About these data: all values are estimated by a machine-learned model of the named method and are neither calculated nor measured. Some random noise has been added.

Within the estimated HSE06 approximation, the binding energy of the complex (neutral pair from neutral constituents, > 0 is attractive) for the strontium-manganese pair (Sr_{Si}–Mnᵢ) in diamond cubic silicon takes the value about 2.8 eV.
This section concerns Zn at an interstitial site sitting between the Ti3Rh5 film and the SiGe(110) surface (remark: an idealized interface), whose segregation energy per dopant atom in estimated r2SCAN is about -2.7 eV.
Next is the complex formed by the Co interstitial and the Ag interstitial in zinc-blende AlAs, where estimated HSE06 puts the Eb for neutral pair from neutral constituents (positive means attraction) at about 0.7 eV.
[estimated r²SCAN+rVV10] The relaxed separation work for Ir(111) deposited over O impurities at 2.1e14 cm⁻² on rock salt-type TaN(001) (remark: this method has passed no lab check, and failed one on pairs that react) is 3.39 J m-2.
Question: For Li at an interstitial site added to the dopant-decorated vacancy ZnV in diamond cubic Si (remark: all defects neutral), what is the incremental interstitial binding energy in estimated HSE06? Answer: 1.4 eV.
The estimated r2SCAN data give the relaxed adhesion energy (work per area to split the interface, minimized over which surface keeps the impurity) for Al-terminated Ti2AlC(0001) covered first with 0.18 ML of Cl and then with TiN(001) (remark: not checked against measurements) as about 0.1 J m-2.
Result for substitutional Sb on the Si site at the NbCrN/Si(100) interface (remark: an idealized interface), estimated r2SCAN level, interfacial segregation energy: -1.04 eV.
With estimated HSE06, the pair binding energy (energy cost of separating the pair) for neutral defects for Co_{i}-Nb_{i} in diamond-cubic germanium is about 1.14 eV.
For a vacancy with one Bi and one Si on neighbouring lattice sites in germanium, the estimated HSE06 vacancy-dopant cluster binding energy (amount by which the neutral cluster lies below all its isolated neutral parts) is about 1.92 eV.
Here the relaxed work of separation (cost per unit area of detaching the film, with the impurity on the more favourable face) for an overlayer of Fe(110) on RuSi(110) with a sheet density of 4.2e14 Cr atoms per cm² at the buried interface (remark: this method has passed no lab check, and failed one on pairs that react) is given by estimated r²SCAN+rVV10 as 4.2 J m-2.
Estimated association energy (isolated defects minus complex) for neutral pair from neutral constituents for the Al-Mo pair (Al_Ge–Mo_Ge) in Ge (estimated HSE06): -0.2 eV.
We consider Ru on Zn's site next to interstitial Co in wurtzite ZnO (P63mc), for which the estimated HSE06 association energy (neutral defects, positive = bound) is 2.5 eV.
